Q: What does ML-DFT (r2SCAN) give for WAlLa2N5 (C2/m)?
A: The electron polaron binding energy is 99 meV.

Q: What does ML-DFT (r2SCAN) give for VBaKO4 (Pnma)?
A: The electron polaron binding energy is 333 meV.

Q: What does ML-DFT (r2SCAN) give for Mg19Si2Sn6H4Rh (Cmc21)?
A: The electron polaron binding energy is 20 meV.

Q: What does ML-r²SCAN+rVV10 and r²SCAN give for Zn3BeTe4 (P-43m)?
A: The electron polaron binding energy is 10 meV.

Task: estimate the ML-DFT (r2SCAN) result for Ba2MgSeO6 (Fm-3m).
Answer: electron polaron binding energy 112 meV

Q: What does ML-DFT (r2SCAN) give for CuYSrSeS2 (Cmcm)?
A: The electron polaron binding energy is 56 meV.

Task: estimate the ML-DFT (r2SCAN) result for La2BeO4 (P21/c).
Answer: electron polaron binding energy 296 meV

Task: estimate the ML-DFT (r2SCAN) result for Tl6TeO12 (R-3).
Answer: electron polaron binding energy 36 meV

Task: estimate the ML-DFT (r2SCAN) result for ordered Ba0.8Ca0.2ZrO3 (Cmmm).
Answer: electron polaron binding energy 178 meV

Q: What does ML-DFT (r2SCAN) give for ordered Ge0.5Si0.5Se2 (I-4)?
A: The electron polaron binding energy is 21 meV.

Task: estimate the ML-r²SCAN+rVV10 and r²SCAN result for TlRbB3SbS10 (Amm2).
Answer: electron polaron binding energy 57 meV

Q: What does ML-DFT (r2SCAN) give for potassium hexafluorogallate (K3GaF6) (Immm)?
A: The electron polaron binding energy is 212 meV.

Task: estimate the ML-DFT (r2SCAN) result for BeZnSi2As4 (I-4).
Answer: electron polaron binding energy 5 meV

Task: estimate the ML-DFT (r2SCAN) result for BiLuCa2O6 (P21/c).
Answer: electron polaron binding energy 133 meV

Q: What does ML-DFT (r2SCAN) give for Na3SeI (I4/mmm)?
A: The electron polaron binding energy is 44 meV.

Q: What does ML-r²SCAN+rVV10 and r²SCAN give for CoAl5Te8 (P-42m)?
A: The electron polaron binding energy is 15 meV.